Learned estimates of DFT results for known or invented materials (not calculations)

melt-quenched amorphous As22Sb15S63 (at.%)
functional: an ML model of a learned potential
mass per unit volume: 3.33 g cm⁻³

Pd2RhZn (space group P4/mmm)
functional: ML-r2SCAN
K0: 187 GPa

aluminum phosphide (110) on a LiAlSi(110) substrate
functional: ML-r2SCAN+rVV10
remark: this method failed a lab check
work of separation W_sep: 1.66 J/m²

Ag2GeHgSe2Te2 (space group C2), (001) face
functional: ML-r2SCAN
specific surface energy: 0.24 J/m²

CoHfS3 (space group Pnma)
functional: ML-r2SCAN and r2SCAN+rVV10
high-frequency relative permittivity: 11.4

N8Si5Sr2 (space group Pmn21)
functional: ML-HSE06
estimated band gap: 4.44 eV

ordered Ti7NbSi0.5Sn3.5 (space group Pm), (001) face
functional: ML-r2SCAN+rVV10
vacuum work function: 3.88 eV

HfMnNb2 (space group Immm)
functional: ML-PBEsol
electron-phonon resistivity at 300 K: 17.5 μΩ·cm

GeLaNi2P (space group P21/m)
functional: ML-r2SCAN
plasma frequency ωp: 3.84 eV

melt-quenched amorphous Al59Sb8Se33 (at.%)
functional: ML-r2SCAN+rVV10
remark: a learned potential made the glass
ΔEf: -0.52 eV/atom

La3Mn12Fe2Sn3Pt3 (space group P1)
functional: ML-r2SCAN
E_f: -0.34 eV/atom

NiAl2SiO6 (space group R3), (11-26) surface
functional: ML-r2SCAN+U
specific surface energy: 1.86 J/m²

AlLi2Mn2NiO8 (space group C222)
functional: ML-r2SCAN+U
effective mass of a hole (m*h): 3.5 m0

ZnTe (zinc telluride) (space group P6422), point defect In_Zn
functional: ML-r2SCAN+rVV10 with HSE06 band edges
remark: further charges may be stable
(+/0) thermodynamic transition level above the valence band edge: 1.16 eV

melt-quenched amorphous W17In3Se80 (at.%)
functional: ML-r2SCAN+rVV10
remark: a learned potential made the glass
density (d): 5.23 g cm⁻³

Cs3F21Ga4Na3Sc (space group P-3m1)
functional: ML-r2SCAN
E_f: -3.22 eV/atom

melt-quenched amorphous PbO–TiO2 (59 mol% PbO, 41 mol% TiO2)
functional: ML-r2SCAN+rVV10
remark: a learned potential made the glass
ΔEf: -2.30 eV/atom

Zn2V2O7 (space group C2/m)
functional: ML-r2SCAN
remark: without LO-TO splitting
maximum zone-center phonon frequency (no LO-TO splitting): 956 1/cm

melt-quenched amorphous Ga6Ge31Sb17Se46 (at.%)
functional: ML-r2SCAN+D3
remark: a learned potential made the glass
estimated bandgap energy with band tails omitted: 1.31 eV

Ag3Au5P6 (space group I-43m), (100) face
functional: an ML model of the study of adsorption in HSE06 (starting from r2SCAN+rVV10's structures)
O adsorption energy (HSE06): 0.40 eV

GeNi3 (space group Pm-3m), nickel vacancy diffusion, path: the easiest
functional: ML-r2SCAN on a learned potential's paths
migration barrier: 1.12 eV

TiSi (titanium monosilicide) (space group P213), (110) face
functional: ML-r2SCAN
specific surface energy: 1.55 J/m²

GaIr2Y2 (space group C2/c)
functional: ML-r2SCAN
E_f: -0.95 eV/atom

potassium tetrachloropalladate(II) (111) on a hexagonal zinc sulfide (0001)A [4H polytype] substrate
functional: ML-r2SCAN+rVV10
remark: this method failed a lab check
work of separation W_sep: 0.45 J/m²

titanium(10-10)/SrCu2O2(100) interface
functional: ML-r2SCAN+rVV10 with HSE06 band edges
remark: this method failed a lab check
n-type Schottky barrier height: 0.91 eV

CsO5Sc3 (space group Amm2)
functional: ML-r2SCAN
E_f: -3.40 eV/atom

CdMg2O6Se (space group Fddd)
functional: ML-r2SCAN
r2SCAN electronic dielectric constant: 3.50

GePSe (space group C2/m)
functional: ML-r2SCAN and r2SCAN+rVV10
high-frequency relative permittivity: 9.5

melt-quenched amorphous Ge38Te29S33 (at.%)
functional: ML-r2SCAN+rVV10
remark: a learned potential made the glass
density (d): 4.26 g cm⁻³

Be3Ca2Mg6O19Sr8 (space group C2), (201) face
functional: ML-r2SCAN
specific surface energy: 1.13 J/m²

Au5LiPd12Sc3Si (space group P4mm), (001) face
functional: ML-r2SCAN
vacuum work function: 4.81 eV

HoRe3RuSc (space group P63mc), (20-21) face
functional: ML-r2SCAN
specific surface energy: 2.54 J/m²